Approximate values: calculated results with some random noise added.

Here the solute segregation energy ΔE_seg referenced to a bulk-like site in Si for arsenic substituted for germanium or silicon at the interface of Si0.5Ge0.5 grown on Si(001) (1.69·10¹⁴ at./cm²) (remark: the alloy is an ordered stand-in) is given by approximate DFT-r2SCAN as 0.0 eV.
The approximate DFT-r2SCAN prediction for the intergranular segregation free energy of Na in Mo at 550 K is -0.79 eV.
With exchange and correlation described by approximate r2SCAN+rVV10 with HSE06 band edges, the valence band offset ΔEv (positive if lower in ErNiSb) for P42/nmc HfO2(100) on F-43m ErNiSb(110) (remark: 4f levels left out) is -4.20 eV.
Within the approximate HSE06 + SOC approximation, the valence band offset ΔEv (positive if lower in GaP) for the junction between AlAsP (P content 87.5%) and GaP on a (001) GaP substrate takes the value about -0.54 eV.
Approximate DFT-r2SCAN | the Pd host with Cu solute at T = 750 K | intergranular segregation free energy | -0.02 eV
Density functional theory with approximate DFT-r2SCAN puts the Em along [0 1 0] for interstitial He (He_i) diffusion in Ga2O3 (C2/m, β-phase, neutral) at about 0.44 eV.
